Machine-learning estimates, not calculations

formula, method, remark, work of separation [J/m^2]
NiAl(110) (Pm-3m)/CuInS2(110) (I-42d), ML-estimated r2SCAN+rVV10, this method failed a lab check: work of separation, 1.29
Hf2Ge(101) (I4/mcm)/BaZnO2(10-10) (P3_121), ML-estimated r2SCAN+rVV10, this method failed a lab check: work of separation, 2.67
Co(10-10) (P6_3/mmc)/HoNiSb(110) (F-43m), ML-estimated r2SCAN+rVV10, this method failed a lab check: work of separation, 2.7
Fd-3m Bi2Ir2O7(111) on R-3m Bi2Te2S(0001), ML-estimated r2SCAN+rVV10, this method failed a lab check: work of separation, 0.65
AlF3(10-11) (R-3c)/GaSe(0001) (P-6m2), ML-estimated r2SCAN+rVV10, -, 0.2
R-3m Bi2Te3(0001) on Fm-3m BaO(100), ML-estimated r2SCAN+rVV10, -, 0.34
SrRuO3(010) (Pnma)/TbMg(110) (Pm-3m), ML-estimated r2SCAN+rVV10, -, 4.71
ScSi(001) (Cmcm)/Ni3N(11-21) (P6_322), ML-estimated r2SCAN+rVV10, -, 3.58
Ag(111) on NbN(110) (rock salt structure), ML-estimated r2SCAN+rVV10, "this method has passed no lab check, and failed one on pairs that react", 2.39
YbSi2(10-11) (P6/mmm)/HfH2(101) (I4/mmm), ML-estimated r2SCAN+rVV10, -, 1.79
Rh(111) (Fm-3m)/Gd3GaO6(110) (Cmc2_1), ML-estimated r2SCAN+rVV10, this method failed a lab check: work of separation, 1.5
P63/mmc Cd(0001) on Pnma GdAlO3(110), ML-estimated r2SCAN+rVV10, this method failed a lab check: work of separation, 0.46
Pm-3m SrTl(100) on Pm-3m LiTl(110), ML-estimated r2SCAN+rVV10, -, 1.17
Gd2BiO2(103) (I4/mmm)/MoC(10-10) (P-6m2), ML-estimated r2SCAN+rVV10, -, 1.84
F-43m NdPdBi(100) on Fm-3m GeTe(100), ML-estimated r2SCAN+rVV10, -, 1.09
CsO(011) (Immm)/La2O2Se(0001) (P-3m1), ML-estimated r2SCAN+rVV10, -, 0.2
TaS2(0001) (P6_3/mmc)/Ag3AsS3(11-20) (R3c), ML-estimated r2SCAN+rVV10, this method failed a lab check: work of separation, 0.42
Ti2C(111) (Fd-3m)/Ti3AlC2(0001) (P6_3/mmc), ML-estimated r2SCAN+rVV10, -, 5.25
BaAg5(10-10) (P6/mmm)/BaTe2(100) (I4/mcm), ML-estimated r2SCAN+rVV10, this method failed a lab check: work of separation, 1.6
Fm-3m Ag(100) on Fm-3m PbSe(111), ML-estimated r2SCAN+rVV10, this method failed a lab check: work of separation, 0.63
TmAu(110) (Pm-3m)/GaN(11-20) (P6_3mc), ML-estimated r2SCAN+rVV10, this method failed a lab check: work of separation, 2.15
Mo2N(001)–Os(0001) interface, ML-estimated r2SCAN+rVV10, "this method has passed no lab check, and failed one on pairs that react", 4.24
SrSn2As2(0001) (R-3m)/Sr2Sn(100) (Pnma), ML-estimated r2SCAN+rVV10, this method failed a lab check: work of separation, 0.68
MnAl(001) (P4/mmm)/Co(111) (Fm-3m), ML-estimated r2SCAN+rVV10, -, 4.53
P4/mmm FePt(100) on Fm-3m Al(111), ML-estimated r2SCAN+rVV10, -, 4.46
CdS(11-20) (P6_3mc)/RbLuO2(10-14) (R-3m), ML-estimated r2SCAN+rVV10, -, 0.68
P4/mmm BaNb7O9(001) on P6/mmm BaAg5(0001), ML-estimated r2SCAN+rVV10, -, 1.17
Co2Si(100) (Pnma)/Nb3Si2(100) (P4/mbm), ML-estimated r2SCAN+rVV10, -, 6.07
Fm-3m Pt(100) on P4/nmm PrOCl(001), ML-estimated r2SCAN+rVV10, this method failed a lab check: work of separation, 0.89
PdAs2(110) (Pa-3)/Ni3Sn4(001) (C2/m), ML-estimated r2SCAN+rVV10, -, 1.7
Zr2Ni(101) (I4/mcm)/AgLaOS(001) (P4/nmm), ML-estimated r2SCAN+rVV10, this method failed a lab check: work of separation, 3
Ta5N6(10-10) (P6_3/mcm)/LaBO3(101) (Pnma), ML-estimated r2SCAN+rVV10, this method failed a lab check: work of separation, 1.97